Surrogate-model predictions

Within ML-r²SCAN+rVV10, Fm-3m ScS(100) on Pm-3m FeRh(100) is found to have a work of interfacial separation of 1.96 J/m².

Within ML-r²SCAN+rVV10, NiAl(110) on Hf-ended HfB2(0001) (aluminium diboride structure) (remark: this method has passed no lab check, and failed one on pairs that react) is found to have a work of separation (WoS) of 4.19 J/m².

Within ML-r²SCAN+rVV10, Co2Si-type Ni2Ge(001) on top of cubic InP(110) (remark: this method failed a lab check: work of separation) is found to have a work of interfacial separation of 2.31 J/m².

P4/mmm BaNb4O6(100) on F-43m GaN(110) was studied in ML-r²SCAN+rVV10 (remark: this method failed a lab check: work of separation), where its work of interfacial separation equals 2.1 J/m².

Within ML-r²SCAN+rVV10, R-3m Ti5Al2C3(0001) on Imma Zn2SnO4(101) [spinel (111)] (remark: this method failed a lab check: work of separation) is found to have a work of interfacial separation of 3.12 J/m².

face-centered cubic Pb(110) on top of tetragonal Hf3Si2(110) was studied in ML-r²SCAN+rVV10, where its work of interfacial separation equals 2.45 J/m².

Within ML-r²SCAN+rVV10, cubic MgAg(111) on top of orthorhombic ScSi(010) is found to have a work of interfacial separation of 2.01 J/m².

orthorhombic Y4C5(100) on top of tetragonal MnIr(110) was studied in ML-r²SCAN+rVV10, where its work of interfacial separation equals 2.42 J/m².

tetragonal BaNb7O9(001) on top of hexagonal LaSeF(10-12) was studied in ML-r²SCAN+rVV10 (remark: this method failed a lab check: work of separation), where its work of interfacial separation equals 1.24 J/m².

P213 RhSi(110) on Pnnm RuSb2(110) was studied in ML-r²SCAN+rVV10 (remark: this method failed a lab check: work of separation), where its work of interfacial separation equals 1.75 J/m².

Within ML-r²SCAN+rVV10, cubic SrPd2(110) on top of cubic SrO(100) (remark: this method failed a lab check: work of separation) is found to have a work of interfacial separation of 0.96 J/m².

R-3m MgB9N(0001) on P-3m1 SrMg2N2(0001) was studied in ML-r²SCAN+rVV10, where its work of interfacial separation equals 1.01 J/m².

Within ML-r²SCAN+rVV10, Pm-3m ScPd3(111) on R-3m Bi4Se3(0001) is found to have a work of interfacial separation of 1.38 J/m².

Within ML-r²SCAN+rVV10, Ga(010) bonded to rutile-structured GeO2(110) (remark: this method failed a lab check: a work of adhesion's change between two substrates) is found to have a work of separation (WoS) of 1.51 J/m².

P4/nmm SrTiN2(001) on Cmcm La3TaO7(100) was studied in ML-r²SCAN+rVV10, where its work of interfacial separation equals 0.97 J/m².

Within ML-r²SCAN+rVV10, P-6m2 TaN(11-20) on P4/mmm MnPt(110) is found to have a work of interfacial separation of 3.53 J/m².

R-3m RbLaO2(10-14) on Pnma LaLuO3(100) was studied in ML-r²SCAN+rVV10, where its work of interfacial separation equals 0.91 J/m².

Within ML-r²SCAN+rVV10, A15 Cr3Si(100) on top of rutile-type RuO2(100) is found to have a work of interfacial separation of 4.43 J/m².

Within ML-r²SCAN+rVV10, MAX-phase Ti2GaN(0001) on top of tetragonal Ba2Nb5O9(001) is found to have a work of interfacial separation of 2.48 J/m².

cubic YSe(100) on top of cubic ThN(100) was studied in ML-r²SCAN+rVV10, where its work of interfacial separation equals 1.01 J/m².

Within ML-r²SCAN+rVV10, tetragonal NbAs(103) on top of α-Ta(100) is found to have a work of interfacial separation of 3.62 J/m².

rhombohedral Ba3W2O9(01-12) on top of orthorhombic Ca2Si(001) was studied in ML-r²SCAN+rVV10, where its work of interfacial separation equals 0.89 J/m².

Within ML-r²SCAN+rVV10, Ir(111) bonded to HfGeO4(112) (remark: this method failed a lab check: a work of adhesion's change between two substrates) is found to have a work of separation (WoS) of 1.78 J/m².

Within ML-r²SCAN+rVV10, Fd-3m YRh2(111) on Pnma Ni2Ge(001) is found to have a work of interfacial separation of 3.55 J/m².